Estimates from a network trained on simulations for materials that may not exist (not calculations):

Calculations on Pu5Si5Sb2O23 in P321 with ML-DFT-r2SCAN yield a shear modulus G of 47.3 GPa.
With ML-DFT-r2SCAN, we obtain for In₄Pd₃RhTh₂ in I4/mmm a predicted bandgap of 0.00 eV.
With ML-DFT-HSE06, we obtain for O-site F in ordered LiTa₀.₅Nb₀.₅O₃ in R3 (remark: further charges may be stable) an E(0/1+) - E_VBM of 4.38 eV.
Calculations on BaSe₅Sm₂Zn in I4/mcm (at 300 K) with ML-r2SCAN+rVV10 yield an isotopically pure lattice thermal conductivity of 1.06 W m⁻¹ K⁻¹.
With ML-r2SCAN with HSE06 band edges, we obtain for O-site Br in GaO₃Sc in R32 (remark: further charges may be stable) an E(0/1+) - E_VBM of 5.35 eV.
With ML-DFT-HSE06, we obtain for the (1 0 0) S₅Sc₃Tl surface in C2/m (from the bulk band edges) an ionization potential (IP) of 5.72 eV.
With ML-r2SCAN+rVV10, we obtain for the Ti₂CCl₂–ML MoTe₂ interface an unrelaxed interfacial cleavage energy of 0.27 J m-2.
With ML-DFT-r2SCAN, we obtain for LiCrN2 in R3m a plasma frequency of 2.85 eV.
Calculations on InMg₂O₆Pa in Fm3̄m with ML-DFT-r2SCAN yield a ΔEf of -2.85 eV atom⁻¹.
Calculations on AlCaGeN₃ in P2₁ with ML-r2SCAN+rVV10 yield a predicted bandgap of 3.74 eV.
Calculations on Na3Co(CN)6 in C2/m with ML-DFT-r2SCAN yield an electron effective mass of 15.4 m_e.
Calculations on LaScO₃(001) (Pnma) grown on Si(100) (Fd3̄m), fit 2 with ML-r2SCAN+rVV10 with HSE06 band edges yield a hole barrier from LaScO₃ into Si of -3.61 eV.